ML estimates for possibly hypothetical materials (not calculations)

We ran an ML model of the study of a defect (r²SCAN+rVV10, against HSE06's band edges) on C on N's site in HfTi2N4 (space group C2/c) (remark: further charges may be stable) and found that its defect's formation energy in mid-gap, under the growth that favours it is 2.16 eV.